Estimates from a network trained on simulations for possibly hypothetical materials

ML-DFT (r2SCAN) run on Li2VO2F3 (space group Pmc21) finished: hole mass = 4.4 m_e
ML-r2SCAN+rVV10 run on CaLaAgSe2Te (space group Cmcm) finished: energy of formation = -1.61 eV/atom